ML estimates for known or invented materials

[ML-r2SCAN+rVV10] bilayer O₂Se₃ (remark: this method failed a lab check): work of adhesion = 0.256 J/m2
[ML-r2SCAN+rVV10] rhombohedral AgBi₂SbS₆ in R3: m_e* = 0.97 mₑ
[ML-r2SCAN+rVV10] rhombohedral Sb in R3̄m, dilute Si dopant: solution energy referenced to the solute's elemental chemical potential = 0.69 eV
[ML-HSE06 + spin-orbit coupling] InAs0.5625P0.4375/InAs0.9375P0.0625 on InAs(001) (remark: this method failed a lab check): band offset VBM(InAs₀.₅₆₂₅P₀.₄₃₇₅) − VBM(InAs₀.₉₃₇₅P₀.₀₆₂₅) = -0.09 eV
[ML-DFT (r2SCAN)] tetragonal Mg₂TaPd₉ in P4/mmm, (111) slab: work function φ = 4.48 eV
[ML-r2SCAN with HSE06 band edges] Ta₂B/3C-SiC(001) (remark: this method failed a lab check): barrier height Φ_Bn = 0.41 eV
[ML-HSE06 on a learned potential's paths] tetragonal CuAlS₂ in I4̄2d, Cu vacancy hopping, ion charge: 1, path: the easiest: barrier height for migration = 0.86 eV
[ML-r2SCAN+rVV10] tetragonal LaIn₃Te₆ in P4/ncc: G = 14.3 GPa
[ML-r2SCAN+rVV10] Si₂₂S₁₁Se₆₇ glass (remark: a learned potential made the glass): ρ = 3.36 g/cm³
[ML-r2SCAN+rVV10] tetragonal MgSr₃Sb₂O in I4mm, calculated at 300 K: isotopically pure κ_ph = 2.95 W/m·K
[ML-DFT (r2SCAN)] La2Sb6PIr3Pd3 in R3m: estimated band-gap energy = 0.00 eV
[ML-DFT (r2SCAN)] B in Au at 400 K: grain boundary segregation free energy = -0.29 eV